{"compound": "HgZn2Be2S5", "space_group": "C2", "method": "ML-HSE06 hybrid DFT", "estimated band gap E_g [eV]": 3.30}
{"compound": "(H3O)NO3", "space_group": "R3c", "method": "ML-r2SCAN+rVV10", "modulus of elasticity in shear [GPa]": 7.4}
{"compound": "CaAg3Pd2F10", "space_group": "P2_1", "method": "ML-HSE06 hybrid DFT", "ε_∞": 3.37}
{"compound": "H15C17S2IO5F2", "space_group": "P1", "system": "F vacancy", "method": "ML-r2SCAN+rVV10 with HSE06 band edges", "remark": "further charges may be stable", "E(0/+1) - E_VBM [eV]": 0.58}
{"compound": "Mo4ZrIr5", "space_group": "P-62m", "method": "ML-r2SCAN meta-GGA", "formation energy [eV per atom]": -0.42}
{"compound": "film of MnAl (201) on cubic TaN (100), coincidence cell 2", "method": "ML-r2SCAN+rVV10", "remark": "this method failed a lab check", "interface separation energy [J/m²]": 2.33}
{"compound": "InAs0.0625P0.9375–CdS0.6875Te0.3125 heterointerface, coherently strained to (001)-oriented In0.75Al0.25As", "method": "ML-HSE06 with spin–orbit coupling", "remark": "this method failed a lab check", "barrier height for holes going from the first layer to the second layer [eV]": 0.14}
{"compound": "RbMo2AsO8", "space_group": "P-3", "method": "ML-HSE06 hybrid DFT", "estimated band gap E_g [eV]": 4.03}
{"compound": "Cu3Ga", "space_group": "Pmmn", "system": "migration of the Cu interstitial, path: the easiest", "method": "ML-r2SCAN on a learned potential's paths", "activation energy for migration [eV]": 0.03}
{"compound": "LiTaF6(11-20) surface", "space_group": "R-3", "method": "ML-r2SCAN meta-GGA", "E_vac − E_VBM [eV]": 10.27}
{"compound": "Ti2Nb2Ag3Pd(2-1-11) surface", "space_group": "P312", "method": "ML-r2SCAN meta-GGA", "surface formation energy [J/m²]": 1.67}
{"compound": "K3LiAg2Bi2", "space_group": "C2/m", "method": "ML-HSE06 hybrid DFT", "estimated band gap E_g [eV]": 1.31}